Output of a DFT surrogate for materials that may not exist

With ML-r²SCAN+U, we obtain for LaCu3Co4O12 (space group P-1) an estimated energy band gap of 0.76 eV.

With ML-r²SCAN+rVV10, we obtain for C15H15MnN5O4 (space group P-1, triclinic) (remark: without LO-TO splitting) a highest Γ-point phonon frequency of 3389 1/cm.

With ML-r²SCAN, we obtain for BaP2Sn2 (space group I4/mmm, tetragonal) a modulus of rigidity (G) of 20.8 GPa.

Calculations on amorphous Ir90Ti7La3 oxide with ML-r²SCAN+rVV10 (remark: a learned potential made the glass) yield a density ρ of 8.10 g/cm^3.

With ML-r²SCAN+rVV10, we obtain for a-Si36.8Al3.2O23.4N36.6 (remark: a learned potential made the glass) an E of 191 GPa.

Calculations on the (001) surface of KCa23Zr3TaO32 (space group Cm) with ML-r²SCAN+U yield a surface formation energy of 0.80 J/m^2.

Calculations on Mg2PdPt2Rh5 (space group P4/mbm, tetragonal) with ML-r²SCAN yield an estimated energy band gap of 0.00 eV.

With ML-r²SCAN, we obtain for DySiSn (space group Cmcm, orthorhombic) a bulk elastic modulus of 75 GPa.

With ML-r²SCAN, we obtain for B2F18InPS2 (space group P-1, triclinic) a modulus of rigidity (G) of 4.60 GPa.

With ML-r²SCAN, we obtain for TiSi39C40 (space group Pm) an estimated energy band gap of 2.25 eV.

Calculations on the interface between RhPb2 and GaAs (110) with ML-r²SCAN with HSE06 band edges (remark: this method failed a lab check) yield a Schottky barrier height for electrons of 0.71 eV.

Calculations on the Sr (001)/B-type pentoxide-structured Nb2O5 (100) interface with ML-r²SCAN+rVV10 (remark: this method failed a lab check) yield a work of separation of 2.20 J/m^2.

Calculations on H7LuMgTi (space group P3m1, trigonal) with ML-r²SCAN+rVV10 yield an estimated energy band gap of 0.00 eV.

With ML-r²SCAN+rVV10, we obtain for monolayer PbI2 on ZrC(100) a rigid work of separation of 0.30 J/m^2.

With ML-TASK, we obtain for F8In2Sr (space group C2/m, monoclinic) an estimated energy band gap of 6.46 eV.

With ML-r²SCAN, we obtain for LiRhSe2 (space group P-1, triclinic) a modulus of rigidity (G) of 33.5 GPa.